Crystal & Symmetry & Functional & Bulk modulus [GPa] \\
\hline
CsNaTe & Pnma, no. 62 & ML-DFT (r2SCAN) & 15.9 \\
Ca2NbVO6 & P21/c, no. 14 & ML-r2SCAN+U & 178 \\
Ta15Si9Mo4W2 & Cmmm, no. 65 & ML-DFT (r2SCAN) & 236 \\
Hf4Ta3Si3GeW & I4/mmm, no. 139 & ML-DFT (r2SCAN) & 180 \\
BaCo3(CO3)4 & R3, no. 146 & ML-r2SCAN+U & 97 \\
AlSn2Bi & I-42d, no. 122 & ML-r2SCAN+rVV10 & 43.0 \\
Dy3Cu4Ge4 & P63/mmc, no. 194 & ML-DFT (r2SCAN) & 106 \\
sodium selenide (Na2Se) & Pnma, no. 62 & ML-r2SCAN+rVV10 & 26.7 \\
GdBe6BN6 & Cmcm & ML-DFT (r2SCAN) & 199 \\
VCoRhGa & F-43m, no. 216 & ML-DFT (r2SCAN) & 213 \\
Ce2CuRu & P21/c, no. 14 & ML-DFT (r2SCAN) & 69 \\
YFeSc2O6 & Ibca, no. 73 & ML-DFT (r2SCAN) & 171 \\